Estimates for ideal, clean interfaces

formula  theory  work of separation (WoS) [J m⁻²]
P63/mmc Ti2AlC(0001) on P6/mmm MgB2(0001)  estimated r²SCAN+rVV10  8.3
LaNi2(111)/HoTe(100) interface  estimated r²SCAN+rVV10  1.5